Estimated by a model fitted to DFT

| compound | symmetry | case | method | remark | result |
|---|---|---|---|---|---|
| α-quartz SiO2 | - | extra O atom between lattice sites directly beside the N_O substitutional defect | ML-HSE06 | shallow levels aren't counted | 0/-1 level relative to the VBM 3.78 eV |
| 2H-MoS2 | P63/mmc | single Sr atom replacing Mo adjacent to Li at a site normally held by Mo | estimated HSE06 | shallow levels aren't counted | energy of the -1/-2 transition below the conduction band bottom 0.51 eV |
| monoclinic HfO2 | - | vacancy on the O sublattice next to one Be atom in place of a host Hf atom | ML-HSE06 | - | binding energy (attraction positive) for Be_Hf(0) + v_O(+2) → Be_Hf–v_O(+2) 1.67 eV |
| α-Ge | - | Mn on Ge's site next to a vacancy of Ge | ML-predicted HSE06 | - | complex binding energy with E_F at the valence band's top 1.4 eV |
| bulk hexagonal BN | - | Na at an interstitial site immediately neighbouring an extra Cu atom between lattice sites | surrogate HSE06 | shallow levels aren't counted | E(+2/+1) − E_VBM 2.88 eV |
| crystalline InGaZnO4, with Ga and Zn ordered in rows | - | substitutional Sr on the Zn site adjacent to Ba substituting for Zn | ML-predicted HSE06 | shallow levels aren't counted | +1/0 thermodynamic level below the CBM 2.46 eV |
| 4H-SiC | - | nearest-neighbor pair of Re in place of one C atom and substitutional Mo on the C sublattice | ML-predicted HSE06 | - | energy released by the reaction Mo_C(+2) + Re_C(+3) → Mo_C–Re_C(+5) -1.7 eV |
| WC-type TaN | - | Mg_N–V_N pair | surrogate r2SCAN | - | rate-limiting migration barrier 4.66 eV |
| rutile SnO2 | - | Ba on the Sn site paired with a Zn atom occupying a Sn site | ML-estimated HSE06 | shallow levels aren't counted | thermodynamic charge transition level (+1/0) from the valence band 0.42 eV |
| MgO | Fm-3m | La in place of one Mg atom paired with Re on the Mg site | ML-predicted HSE06 | - | binding energy of the pair in charge state +3 -0.72 eV |
| 2H-WSe2 | - | nearest-neighbor pair of an extra, interstitial Na atom and a B atom occupying a W site | ML-HSE06 | shallow levels aren't counted | energy of the -1/-2 transition below the conduction band bottom 0.7 eV |
| β-Si3N4 | - | single Zr atom replacing Si directly beside a single C atom replacing N | ML-predicted HSE06 | - | pair binding energy at total charge -2 -1.01 eV |
| tetragonal SrTiO3 | I4/mcm | Li_Sr-Te_O pair | ML-predicted HSE06 | - | energy gain upon Li_Sr(-1) + Te_O(+4) → Li_Sr–Te_O(+3) 1.54 eV |
| cubic CaF2 | - | Ba on Ca's site next to a vacancy of F | estimated HSE06 | shallow levels aren't counted | ε(0/-1) referenced to the valence band edge 8.47 eV |
| cubic Y2O3 | Ia-3 | Cu_i interstitial beside N substituting for O | surrogate HSE06 | shallow levels aren't counted | charge transition level (+1/0) below the conduction band minimum 3.22 eV |
| monoclinic Ga2O3 | - | Si in place of one O atom beside a Cl atom occupying an O site | estimated HSE06 | shallow levels aren't counted | thermodynamic charge transition level (+5/+3) from the valence band 1.91 eV |
| 2H-WS2 | - | first-neighbour pair formed by Be on the W sublattice and a single Zr atom replacing W | ML-estimated HSE06 | - | pair binding energy for a Fermi level at mid-gap 0.06 eV |
| zinc-blende GaAs | - | first-neighbour pair formed by a single Nb atom replacing Ga and an interstitial H atom | surrogate HSE06 | - | binding energy (Fermi level at the valence band's top) -0.36 eV |
| silicon | - | As_Si-Ge_Si complex | estimated HSE06 | - | binding energy (positive if they attract) (As_Si(+1) + Ge_Si(0) → As_Si–Ge_Si(+1)) -0.01 eV |
| zinc-blende SiGe | - | P_Ge-Fe_i pair, an ordered alloy | ML-estimated HSE06 | - | binding energy for E_F pinned at mid-gap 0.08 eV |
| ZrO2 | P21/c | migration of interstitial tungsten, monoclinic, charge +4 | surrogate r2SCAN | - | kinetic barrier to long-range diffusion 2.62 eV |
| α-GaN | - | nearest-neighbor pair of a fluorine atom at an interstitial site and substitutional arsenic on the nitrogen sublattice | ML-estimated HSE06 | shallow levels aren't counted | transition level above valence band (+2/+1) 0.61 eV |
| cuprite Cu2O | - | Al_Cu-Zr_Cu pair | surrogate HSE06 | - | complex binding energy with E_F at the conduction band's bottom -0.19 eV |
| zinc-blende CdTe | F-43m | nearest-neighbour configuration of P occupying one Te site and Nb occupying one Cd site | estimated HSE06 | - | energy released by the reaction Nb_Cd(+1) + P_Te(-1) → Nb_Cd–P_Te(0) 0.52 eV |